Compound & Space group & Case & Theory & Remark & Result \\
\hline
In3ErSe3(021) slab & #58 & - & ML-r2SCAN & 4f levels left out & E$_{vac}$ − E$_{VBM}$ 4.68 eV \\
CaCu$_2$OSe$_2$S$_2$ & C2 & - & ML-r2SCAN & - & bulk modulus B 51.8 GPa \\
MoNSeO$_7$ & P2$_1$/c & (100) slab & ML-r2SCAN+rVV10 & - & surface energy σ 0.19 J/m² \\
Fe & Fm-3m & Y at infinite dilution & ML-r2SCAN & - & impurity solution energy relative to its pure element 2.42 eV \\
SrTiCu$_4$Ge & R3 & (2-1-13) slab & ML-r2SCAN & - & surface energy σ 1.17 J/m² \\
Ni4GaSi7 & Cm & - & ML-r2SCAN & - & predicted VBM–CBM gap 0.00 eV \\
amorphous B52K48 oxide & - & - & ML-r2SCAN+rVV10 & a learned potential made the glass & material density 2.45 g cm⁻³ \\
La$_2$MgN & R3m & Mg_La–La_Mg double antisite, charge: 0 & ML-r2SCAN & - & swap energy ΔE$_{swap}$ for two nearby atoms 1.28 eV \\
Y$_2$Pt$_4$V$_5$ & Fmmm & - & ML-r2SCAN & - & ΔH$_f$ -0.66 eV atom⁻¹ \\
Al$_2$GeS & P-4m2 & - & ML-r2SCAN & without LO-TO splitting & top zone-centre optical mode 409 cm-1 \\
FrPuSnCl$_6$ & P312 & - & ML-r2SCAN+rVV10 & - & ΔH$_f$ -1.98 eV atom⁻¹ \\
amorphous Si53Zn47 oxide & - & - & ML-r2SCAN & a learned potential made the glass & static relative permittivity ε$_r$ 7.09 \\
Li$_3$NSeO$_3$ & R3c & - & ML-r2SCAN & - & static dielectric constant κ 5.29 \\
MgZrAs$_2$Se$_6$ & Pc & neutral zirconium vacancy, Zr-rich chemical potentials & ML-r2SCAN+rVV10 & - & defect formation energy 6.31 eV \\
NbLaSi & Pnma & (011) slab & ML-r2SCAN & - & surface energy σ 1.15 J/m² \\
Ni$_2$AuIn$_2$ & Immm & - & ML-r2SCAN & - & plasma energy 5.83 eV \\
Eu$_2$SiN$_3$ & Cmce & (111) slab & ML-r2SCAN & - & WF 2.50 eV \\
Pt2CuZn & I4/mmm & - & ML-r2SCAN & - & ΔH$_f$ -0.42 eV atom⁻¹ \\
InGaP$_2$ (001) [zincblende (100)] deposited on ZrN (100) & - & - & ML-r2SCAN+rVV10 & this method failed a lab check & separation work 1.53 J/m² \\
ZrRu2 on Cd2SeTe(001) & - & - & ML-r2SCAN with HSE06 band edges & this method failed a lab check & barrier height Φ$_{Bn}$ 0.03 eV \\
HfTiBeZnN4 & P1 & - & ML-r2SCAN & - & hole effective mass m$_p$* 1.29 m0 \\
ScCoO$_3$ & R-3c & zirconium on the scandium site, growth conditions giving the lowest defect formation energy & ML-r2SCAN with HSE06 band edges & further charges may be stable & formation energy ΔE$_f$ with the Fermi level at the center of the bandgap 0.06 eV \\
TlHf$_5$Ta$_8$ & R-3m & (10-17) slab & an ML model of the study of adsorption in HSE06 (starting from r2SCAN's structures) & - & HSE06 adsorption energy of H -1.22 eV \\
RbMoSbO6 & Ima2 & (011) surface, from the bulk band edges & ML-r2SCAN & - & E$_{vac}$ − E$_{VBM}$ 6.40 eV \\
ordered ScSbSe$_{0.5}$S$_{3.5}$ & C2/m & - & ML-r2SCAN+rVV10 & - & bulk modulus B 32.7 GPa \\
Sr$_2$PdZrO$_6$ & P2$_1$/c & - & ML-r2SCAN & - & ΔH$_f$ -2.64 eV atom⁻¹ \\
Zr$_{15}$CuGe$_{32}$ & Cm & - & ML-r2SCAN & - & modulus of rigidity (G) 77 GPa \\
YLu/a-ZrO$_2$ & - & - & ML-r2SCAN & a learned potential made the glass; this method failed a lab check & effective work function (EWF) 3.60 eV \\
Fm-3m NaF(100) on F-43m TiPtGe(110) & - & - & ML-r2SCAN+rVV10 & this method failed a lab check & separation work 0.70 J/m² \\
C$_6$H$_6$N$_2$O$_3$ & P-1 & - & ML-r2SCAN+rVV10 & - & hole effective mass m$_p$* 7.2 m0 \\
TaPd9Sn2 & P4/mmm & neutral Sn vacancy, Sn-rich & ML-r2SCAN & - & defect formation energy 2.26 eV \\
non-crystalline Si$_{0.68}$La$_{0.2}$Mg$_{0.12}$O$_{1.78}$ & - & - & ML-r2SCAN with HSE06's shift & a learned potential made the glass; this method failed a lab check & predicted Tauc band gap 6.62 eV \\